Surrogate-model predictions

hafnon (hafnium orthosilicate), Se on the O site neighboring Ti on the Hf site
functional: ML-estimated hybrid DFT (HSE06)
remark: shallow levels aren't counted
(−/2−) thermodynamic transition level above the valence band edge: 6.16 eV

tetragonal stannous oxide, migration of the Si interstitial, q = 0
functional: ML-DFT (r2SCAN)
migration barrier: 0.95 eV

elemental silicon, Ag on a lattice site neighboring B on a lattice site
functional: ML-estimated hybrid DFT (HSE06)
remark: shallow levels aren't counted
(+/0) thermodynamic transition level above the valence band edge: 0.08 eV

monoclinic HfO2 (P21/c), C on Hf's site next to Lu on Hf's site
functional: ML-estimated hybrid DFT (HSE06)
remark: shallow levels aren't counted
(3−/5−) thermodynamic transition level below the conduction band edge: 0.42 eV

gallium(III) nitride, Cu interstitial neighboring a F interstitial
functional: ML-hybrid DFT (HSE06)
pair binding energy (positive if bound) for (Cu_i-F_i)⁺ from Cu_i⁺ + F_i⁰: 1.19 eV

diamond-cubic Ge (Fd-3m), K on Ge's site next to Te on Ge's site
functional: ML-estimated hybrid DFT (HSE06)
pair binding energy (positive if bound) for Fermi level at the valence band maximum: 0.96 eV

wurtzite AlN (P63mc), Sr on Al's site next to a vacancy of Al
functional: estimated hybrid DFT (HSE06)
remark: shallow levels aren't counted
(3−/4−) thermodynamic transition level above the valence band edge: 3.46 eV

2H-WSe2 (P63/mmc), Na on W's site next to Ti on W's site
functional: ML-predicted hybrid DFT (HSE06)
pair binding energy (positive if bound) for Fermi level at the valence band maximum: 1 eV

4H-SiC (P63mc), Ca on Si's site next to N on Si's site
functional: estimated hybrid DFT (HSE06)
remark: shallow levels aren't counted
(0/−) thermodynamic transition level above the valence band edge: 1.13 eV

sapphire (aluminium oxide), N on the O site neighboring Si on the O site
functional: ML-estimated hybrid DFT (HSE06)
pair binding energy (positive if bound) for Fermi level at the conduction band minimum: -0.27 eV

α-quartz silicon dioxide, migration of the Sb interstitial, q = +1
functional: ML-estimated DFT (r2SCAN)
migration barrier: 0.49 eV

orthorhombic disilicon dinitride oxide (No. 36), F on the O site neighboring Li on the Si site
functional: ML-estimated hybrid DFT (HSE06)
pair binding energy (positive if bound) for (F_O-Li_Si)⁻ from F_O⁺ + Li_Si²⁻: 3.29 eV

indium(III) phosphide, migration of the N interstitial, q = -1
functional: ML-estimated DFT (r2SCAN)
migration barrier: 1.54 eV

aluminium arsenide, vacant Al site neighboring a Cu interstitial
functional: estimated hybrid DFT (HSE06)
remark: shallow levels aren't counted
(+/0) thermodynamic transition level above the valence band edge: 0.26 eV

cadmium(II) telluride, Ag on the Cd site neighboring Ag on the Cd site
functional: ML-hybrid DFT (HSE06)
pair binding energy (positive if bound) for (Ag_Cd-Ag_Cd)²⁻ from Ag_Cd⁻ + Ag_Cd⁻: -0.28 eV

orthorhombic yttrium trifluoride, migration of the Lu interstitial, q = +3
functional: surrogate hybrid DFT (HSE06)
migration barrier: 2 eV

gallium(III) arsenide, Br on the As site neighboring a Be interstitial
functional: ML-estimated hybrid DFT (HSE06)
remark: shallow levels aren't counted
(4+/2+) thermodynamic transition level above the valence band edge: 0.07 eV

CaF2 (Fm-3m), Mg on Ca's site next to interstitial C
functional: ML-estimated hybrid DFT (HSE06)
pair binding energy (positive if bound) for (Mg_Ca-C_i)²⁺ from Mg_Ca⁰ + C_i²⁺: 0.86 eV

hcp cobalt metal, vacancy-assisted diffusion of substitutional Ni on Co sites
functional: ML-DFT (r2SCAN)
migration barrier: 0.81 eV

zinc(II) oxide, F on the O site neighboring Ge on the Zn site
functional: surrogate hybrid DFT (HSE06)
pair binding energy (positive if bound) for (F_O-Ge_Zn)³⁺ from F_O⁺ + Ge_Zn²⁺: -1.32 eV

rutile germanium oxide, vacancy-assisted diffusion of substitutional Se on O sites, q = +2
functional: ML-predicted hybrid DFT (HSE06)
migration barrier: 2.89 eV

m-zirconium oxide, Ta on the Zr site neighboring W on the Zr site
functional: ML-estimated hybrid DFT (HSE06)
remark: shallow levels aren't counted
(+/0) thermodynamic transition level above the valence band edge: 4.51 eV

β-Si3N4 (P63/m), Cd on Si's site next to interstitial O
functional: ML-hybrid DFT (HSE06)
remark: shallow levels aren't counted
(2−/4−) thermodynamic transition level below the conduction band edge: 2.44 eV

molybdenite (molybdenum(IV) sulfide) (No. 194), Sc on the Mo site neighboring a Mn interstitial
functional: ML-estimated hybrid DFT (HSE06)
pair binding energy (positive if bound) for Fermi level at the conduction band minimum: 1.35 eV

Cu2O (Pn-3m), Zn migration by the interstitial mechanism, cuprite, charge +2
functional: ML-DFT (r2SCAN)
migration barrier: 0.33 eV

C (Fd-3m), F on C's site next to P on C's site
functional: estimated hybrid DFT (HSE06)
pair binding energy (positive if bound) for neutral defects: 4.84 eV

monoclinic hafnium zirconate (No. 7), Al on the Zr site neighboring Te on the O site, compositionally ordered alloy
functional: ML-estimated hybrid DFT (HSE06)
pair binding energy (positive if bound) for Fermi level at the conduction band minimum: 0.72 eV

cubic indium sesquioxide, Cd on the In site neighboring N on the O site
functional: estimated hybrid DFT (HSE06)
pair binding energy (positive if bound) for neutral defects: 1.46 eV

bixbyite yttrium(III) oxide, migration of the B interstitial, q = +3
functional: ML-estimated DFT (r2SCAN)
migration barrier: 2.04 eV

zinc-blende SiGe (F-43m), Sc on Ge's site next to interstitial vanadium (V, which isn't a vacancy), an ordered alloy
functional: ML-estimated hybrid DFT (HSE06)
pair binding energy (positive if bound) for neutral defects: 1.66 eV

MgO (Fm-3m), N on O's site next to interstitial F
functional: ML-predicted hybrid DFT (HSE06)
remark: shallow levels aren't counted
(4+/3+) thermodynamic transition level above the valence band edge: 0.12 eV

rutile SnO2 (P42/mnm), Zr on Sn's site next to interstitial Mn
functional: ML-predicted hybrid DFT (HSE06)
remark: shallow levels aren't counted
(4+/3+) thermodynamic transition level above the valence band edge: 0.58 eV